Predictions of a model fitted to DFT.

[ML-DFT (r2SCAN)] Ni3Cu2Ga [P4/mmm]: reflectance (550 nm) = 59.3 %
[ML-DFT (r2SCAN)] Cu₅SeF₂ [#8]: reflectance (550 nm) = 35.5 %
[ML-DFT (r2SCAN)] intermetallic Mg₂Pd₉Pt [#71]: reflectance (550 nm) = 64.8 %
[ML-DFT (r2SCAN)] intermetallic Sr₂CuAl₃ [#8]: reflectance (550 nm) = 54.8 %
[ML-DFT (r2SCAN)] intermetallic Mg₂Ir [#140]: reflectance (550 nm) = 44.8 %
[ML-DFT (r2SCAN)] SrZnPdIn2 [I-4m2]: reflectance (550 nm) = 62.5 %
[ML-DFT (r2SCAN)] NaCl-type neodymium monophosphide: reflectance (550 nm) = 32.4 %
[ML-DFT (r2SCAN)] yttrium germanide (Y₂Ge) [#58]: reflectance (550 nm) = 46.3 %
[ML-r2SCAN+rVV10] intermetallic PtCuZn₄ [#10]: reflectance (550 nm) = 64.2 %
[ML-DFT (r2SCAN)] Sr2TiHg4Sb4As [P-4m2]: reflectance (550 nm) = 48.8 %
[ML-DFT (r2SCAN)] ReSbIrO₆ [#8]: reflectance (550 nm) = 25.5 %
[ML-DFT (r2SCAN)] YSnAu3 [P-1]: reflectance (550 nm) = 62.4 %